formula	symmetry	functional	ε″(633 nm)
HfCoGeMg	F-43m	ML-r2SCAN meta-GGA	17
CaRhPdGa	F-43m	ML-r2SCAN meta-GGA	15